Machine-learning estimates (not calculations)

compound  space group  method  minimum plasma frequency [eV]
orthorhombic ZnSc₄S₃  Pmm2  ML-r2SCAN  2.30
orthorhombic Zr₂₂Ti₉Al₃Te₆C₂  Pmm2  ML-r2SCAN  1.17